BeSiO₃ (#72) by ML-DFT-r2SCAN → ⟨ħω_LO⟩ 119 meV
Na₂GeCl₆ (#225) by ML-r2SCAN+rVV10 and r2SCAN → ⟨ħω_LO⟩ 25 meV
Ba2MnAlN3 (P21) by ML-DFT-r2SCAN → ⟨ħω_LO⟩ 41 meV
Ca2La3Sb3O14 (R-3m) by ML-DFT-r2SCAN → ⟨ħω_LO⟩ 60 meV